Estimates for ideal, clean interfaces

Formula; Functional; Remark; Work of separation W_sep [J/m²]
F-43m NiMnSb(111) on R-3c TeO3(01-12); surrogate r2SCAN+rVV10; this method failed a lab check: work of separation; 5.36
TiAl(101)/YbIn(110) interface; surrogate r2SCAN+rVV10; -; 2.36
hexagonal Co(10-10)/Cs(110) interface; surrogate r2SCAN+rVV10; -; 1.09
Fm-3m NaBr(110) on Ia-3 Mg3P2(110); surrogate r2SCAN+rVV10; -; 0.77
Al(001) on a WC-ended W2C(110) substrate; surrogate r2SCAN+rVV10; this method has passed no lab check, and failed one on pairs that react; 3.35
BaZrN2(001)/BaO2(001) interface; surrogate r2SCAN+rVV10; -; 0.75
Au(001) on a ReO3(110) substrate; surrogate r2SCAN+rVV10; this method has passed no lab check, and failed one on pairs that react; 0.5
Pna21 ZnGeN2(010) on P21/m HfSe3(001); surrogate r2SCAN+rVV10; -; 0.35
Fe(110) on a CaSnO3(001) substrate; surrogate r2SCAN+rVV10; this method failed a lab check: a work of adhesion's change between two substrates; 2.44
TiIr3(100)/NbP(001) interface; surrogate r2SCAN+rVV10; -; 5.48
VFeSb(110)/SiSe2(100) interface; surrogate r2SCAN+rVV10; -; 0.77
V(110) on a polar orthorhombic hafnia-type HfO2(110) substrate; surrogate r2SCAN+rVV10; this method failed a lab check: a work of adhesion's change between two substrates; 2.58
ZrTe3(001)/YZn(110) interface; surrogate r2SCAN+rVV10; -; 1.53
Nb3Ge(111)/NbSb2(10-1) interface; surrogate r2SCAN+rVV10; -; 2.48
KMgF3(100)/CaH2(011) interface; surrogate r2SCAN+rVV10; -; 0.73
tetragonal YSi2(001)/ZrRu(100) interface; surrogate r2SCAN+rVV10; -; 4.61
Mo3Ge(100)/Nd(0001) interface; surrogate r2SCAN+rVV10; -; 3.06
SrPd2(111)/Co2FeGa(100) interface; surrogate r2SCAN+rVV10; -; 2.43
CoSn2(101)/YP(100) interface; surrogate r2SCAN+rVV10; -; 0.82
P3121 IrGe4(10-11) on I-42m Cu2HgSiTe4(001); surrogate r2SCAN+rVV10; this method failed a lab check: work of separation; 0.82
P63/mmc Zr2InN(0001) on Pm-3m K3AuO(110); surrogate r2SCAN+rVV10; this method failed a lab check: work of separation; 0.52
cubic C(110)/BiO2(111) interface; surrogate r2SCAN+rVV10; -; 2.84
InTe(100)/BaHfN2(001) interface; surrogate r2SCAN+rVV10; this method failed a lab check: work of separation; 0.71
RbGeI3(110)/SnO2(100) interface; surrogate r2SCAN+rVV10; -; 0.58
CaCO3(10-14)/MgSiN2(010) interface; surrogate r2SCAN+rVV10; -; 1.03
GaF3(01-12)/MgTiO3(01-12) interface; surrogate r2SCAN+rVV10; -; 1.7
Sc2Te3(001)/LaYO3(100) interface; surrogate r2SCAN+rVV10; -; 1.42
Co(0001) on B-ended MgB2(0001) (aluminium diboride structure); surrogate r2SCAN+rVV10; this method has passed no lab check, and failed one on pairs that react; 5.24
Ti2N(210)/GaO2H(100) interface; surrogate r2SCAN+rVV10; this method failed a lab check: work of separation; 2.36
F-43m BeS(110) on F-43m LuNiSb(110); surrogate r2SCAN+rVV10; -; 0.9
ScPt(110)/YZn(110) interface; surrogate r2SCAN+rVV10; -; 2.33
MoSi2(110)/BiNbO4(010) interface; surrogate r2SCAN+rVV10; this method failed a lab check: work of separation; 0.6